Estimates, from a fitted model

Table. ML-estimated bulk modulus [gigapascals].
Y$_{0.1}$Ce$_{0.9}$ 22
Ni$_5$As$_2$O$_{12}$ 130
EuAlAsO 70
Sc$_3$Al$_2$RuSi$_3$ 120
K$_7$Re$_3$BrCl$_{18}$ 17
Cu$_4$Si$_2$Pb$_5$SO$_{16}$ 65
RhSi$_{0.98}$Ga$_{0.02}$ 210
TbPdGa$_2$ (Cmcm, orthorhombic) 100
Ba$_3$Cr$_2$(GeO$_4$)$_3$ 100
CeO2N0.0017Li0.0025 210
K$_2$N$_4$O$_{11}$ 18
Nb$_{0.5}$Ta$_{0.5}$Br$_5$ 11
YSn 69
MgO$_6$Cl$_2$ 21
Al$_{0.5}$Fe$_{0.5}$O$_2$H 150
Si$_7$Ru$_3$ 190
Co$_{2.25}$Cd$_{0.75}$N$_{1.95}$ 170
Sr17CoAs9H9 37
RbIn$_3$ 24
PdH$_2$ (palladium dihydride) 120
PrFeVO0.47F0.53 100
La$_2$Ni$_2$Sn 68
CdNi$_2$P 130
CuGe 100
EuO4Ta 170
Na$_2$EuSi$_4$VO$_{13}$ 80
GdCo$_4$As$_{12}$ 120
SiBi$_2$S$_5$ 37
MnSe3Co2 50
ScGaCO 160
Sm$_{0.2}$Pr$_{0.3}$Sr$_{0.5}$MnO$_{2.97}$S$_{0.03}$ 150
SbP (antimony monophosphide) 42